Values estimated by a neural network for real and hypothetical materials (not simulated directly):

La1 Mg1 Na1 O6 S1 (P2_1/m)
functional: ML-r2SCAN with spin–orbit coupling
spin-orbit-induced spin splitting in the valence band: 0.0 meV